Machine-learning estimates, not calculations

Q: What does surrogate r²SCAN+rVV10 give for R-3m Ba3As2O8 (01-12) grown on P-4m2 AlGaAs2 (100) [zincblende (110)]?
A: The ideal work of separation is 1.3 J m⁻².